Estimates, from a fitted model

Columns: ML-estimated modulus of compression [GPa]; ML-estimated thermal conductivity k [W m⁻¹ K⁻¹]
PtN0.8Br1.2 = 34 8.9
SrBe2P2 = 76 7.9
TmRh3Si2 = 190 19.8
SmNi4Nb = 150 17.2
Ba0.97Fe0.03O = 76 1.59
Ho2CuSn4O12 = 160 4.21
Fe2Cu4BC4N7 = 60 3.23
Ti3Ge2In = 120 4.65
Nb4Co3AgO14 = 170 1.86
EuI3 = 17 0.95
YbSb2Pd2 = 90 16.5
Rb6Ge10O23 = 90 3.03
Na2Nb4CoBi2P = 90 4.35
CoPdSe2 = 100 16.9
Sc0.9Zr0.3F3.1 = 73 3.17
Mg0.92Cd0.08Se = 60 2.35
CoMo2Au2 = 220 23.6
Ge0.1Si0.9O2 = 45 4.06
KSrI3 (Pm-3m, cubic) = 15 0.67
Rb6MnW4O13 = 52 1.84
ZrB2S5 = 31 3.25
EuO3 = 100 3.09
SrTe0.08Mo0.92SiO5 = 100 3.04
Mg0.5Cu0.5I2O6 = 38 1.60